Estimates for ideal, clean interfaces

crystal; method; remark; work of separation [J/m²]
tungsten disilicide (001) on hafnium disulfide (0001); ML-r2SCAN+rVV10; this method failed a lab check: work of separation; 0.76